Estimated by a model fitted to DFT

surrogate r²SCAN+rVV10 run on YAg(110) grown on Ti2AlC(0001) finished: work of separation (WoS) = 2.8 J m⁻²
surrogate r²SCAN+rVV10 run on I4/mcm Mo5Si3(101) on C2/m Hf2Te(100) finished: work of separation (WoS) = 2.8 J m⁻²
surrogate r²SCAN+rVV10 run on TiW(110) [bcc (110)] grown on Be(0001) finished: work of separation (WoS) = 4.1 J m⁻²
surrogate r²SCAN+rVV10 run on Ag2F(10-10) grown on BeTe(100) (remark: this method failed a lab check: work of separation) finished: work of separation (WoS) = 2.4 J m⁻²
surrogate r²SCAN+rVV10 run on Y(0001) in contact with SrSnO3(001) (remark: this method failed a lab check: a work of adhesion's change between two substrates) finished: interfacial cleavage energy = 4.4 J m⁻²
surrogate r²SCAN+rVV10 run on SrMoO4(112) grown on ε-GaSe(0001) finished: work of separation (WoS) = 0.3 J m⁻²
surrogate r²SCAN+rVV10 run on V2C(010) grown on HfSiO4(101) (remark: this method failed a lab check: work of separation) finished: work of separation (WoS) = 2.2 J m⁻²
surrogate r²SCAN+rVV10 run on tetragonal YSi2(001) grown on CaAg(001) finished: work of separation (WoS) = 1.9 J m⁻²
surrogate r²SCAN+rVV10 run on P4/mmm FePd(001) on P63/mmc LaSeF(10-10) (remark: this method failed a lab check: work of separation) finished: work of separation (WoS) = 1.3 J m⁻²
surrogate r²SCAN+rVV10 run on AlTi4N3(0001) grown on PrH2(111) finished: work of separation (WoS) = 2.4 J m⁻²
surrogate r²SCAN+rVV10 run on RbHoO2(0001) grown on SrY2O4(100) finished: work of separation (WoS) = 1 J m⁻²
surrogate r²SCAN+rVV10 run on PtSi(011) grown on InN(10-10) (remark: this method failed a lab check: work of separation) finished: work of separation (WoS) = 3 J m⁻²